Estimates, from a fitted model

Columns: ML-estimated band gap energy [eV]; ML-estimated Debye temperature [K]; ML-estimated volume per atom [Å³ per atom]; ML-estimated fusion temperature [K]
monoclinic Tl1.9208K0.0392Zn0.99Sn0.28Si0.74Se4 [Pc]: 1.79, 150, 27, 941
copper rhodium iridium oxide (CuRh0.5Ir0.5O2): 1.88, 330, 11.9, 1671
Ta6VSb3O25: 3.47, 420, 13.4, 1636
DyBi2Cl0.94F0.06O4: 2.49, 280, 16.5, 1450
RbEuAsSe3: 1.54, 160, 31, 980
La5Cr1.8Cu4.2O4S7: 1.50, 310, 17.1, 1633
Na0.25Li0.75BS2O8 [P2/c]: 7.97, 380, 12.2, 711
silver aluminum indium sulfide (AgAl0.95In0.05S2): 3.18, 270, 21, 1319
K2Zn0.9Cd0.1Sn2Se6: 1.94, 160, 30, 920
Na3As4PPb2S12: 2.06, 200, 24, 763
strontium iron oxide (SrFe3O4): 1.10, 420, 12.4, 1645
cubic Ge2.7Li2NiS8Sn0.3 [Fd-3m]: 1.88, 320, 19.6, 998
LiAlGeH2O5: 6.12, 490, 10.8, 1123
BaAsS: 1.48, 220, 29, 1459
Nb0.82Sr2Co0.18O4: 2.48, 430, 14.1, 2090
erbium aluminum tantalum selenide (ErAl3Ta0.04Se5.96): 2.33, 240, 25, 1415